A fitted model's guesses for real and hypothetical materials (not calculations)

Task: estimate the ML-DFT (r2SCAN) result for AgInGe$_{3}$O$_{8}$ in I4$_{1}$/amd.
Answer: electron Frohlich coupling 1.78

Q: What does ML-DFT (r2SCAN) give for MgBaSbF in C2?
A: The electron Frohlich coupling is 1.43.

Q: What does ML-DFT (r2SCAN) give for Ba3CaMg6Cd2P8 in P21?
A: The electron Frohlich coupling is 1.03.

Task: estimate the ML-DFT (r2SCAN) result for Al$_{2}$Cu$_{2}$O$_{5}$ in C2/c.
Answer: electron Frohlich coupling 4.7